Approximate values from a learned model for possibly hypothetical materials (not first-principles results)

Ni3Bi on amorphous HfSiO4; ML-r2SCAN (remark: a learned potential made the glass; this method failed a lab check); EWF 4.38 eV
Ag3W on amorphous ZrO2; ML-r2SCAN (remark: a learned potential made the glass; this method failed a lab check); EWF 4.02 eV